A fitted model's guesses for possibly hypothetical materials (not calculations):

SrCa2Au (#63), (111) face by ML-r2SCAN meta-GGA => E_surf 0.50 J/m²
KY2ScC2O9 (#14) by ML-r2SCAN meta-GGA => static dielectric constant 12.0
LiEr2(TeO4)2F3 (#60) by ML-HSE06 hybrid DFT (remark: 4f levels left out) => estimated band-gap energy 4.76 eV
amorphous In28Ge5Se67 by ML-r2SCAN with HSE06's shift (remark: a learned potential made the glass; this method failed a lab check) => estimated E_Tauc 1.39 eV
orthorhombic RhSi by ML-r2SCAN, quasi-harmonic to first order => average linear CTE at 300 K (r2SCAN) 8.5 ppm/°C
La3Y5O12 (#24) by ML-r2SCAN and HSE06 => static dielectric constant 14.5
amorphous Al0.44Si0.28Sc0.19Mg0.09O1.303N0.195 by an ML model of a learned potential => specific mass 2.96 g/cm^3
C7H6Cl3NO (#19), N_C–C_N double antisite, charge: 0 by ML-r2SCAN meta-GGA => energy cost of swapping two nearby atoms 0.57 eV
Se in the Al matrix (T = 500 K) by ML-r2SCAN meta-GGA => free energy of solute segregation to grain boundaries -0.92 eV
Zn0.875Cd0.125Se0.0625Te0.9375/Zn0.0625Mg0.9375Se0.5Te0.5 (substrate: InP(001)) by ML-HSE06 + SOC (remark: this method failed a lab check) => CBM of the second layer relative to the first layer -0.04 eV
La0.5Bi0.5Al0.75Sc0.25O3/LaAl0.5Sc0.5O3 (substrate: LaGa0.5Sc0.5O3(001)) by an ML model of a dielectric-dependent hybrid + SOC (remark: this method failed a lab check) => VBM of the first layer relative to the second layer 0.30 eV
Tb2SnO (#141), (100) face by ML-r2SCAN meta-GGA => E_surf 0.87 J/m²